Estimated by a model fitted to DFT

compound & functional & remark & work of separation per unit area [J m⁻²] \\
\hline
Fd-3m Ge(100) on Pm-3m SrZrO3(110) & estimated r2SCAN+rVV10 & - & 1.22 \\
tetragonal TiAl (110)/B35 CoSn (10-10) & estimated r2SCAN+rVV10 & - & 3.11 \\
tetragonal NbAs (103)/body-centered cubic Ta (100) & estimated r2SCAN+rVV10 & - & 3.62 \\
tetragonal Zr5Te4 (110)/cubic SrTiO3 (100) & estimated r2SCAN+rVV10 & this method failed a lab check: work of separation & 1.38 \\
hexagonal NbN (10-10)/tetragonal MnIr (110) & estimated r2SCAN+rVV10 & - & 3.11 \\
bcc Cr (100)/hexagonal YSi2 (10-11) & estimated r2SCAN+rVV10 & - & 2.57 \\
tetragonal Ta2Ni (101)/cubic CdS (110) & estimated r2SCAN+rVV10 & this method failed a lab check: work of separation & 2.44 \\
tetragonal Hf2Ge (211)/face-centered cubic Pb (111) & estimated r2SCAN+rVV10 & - & 1.86 \\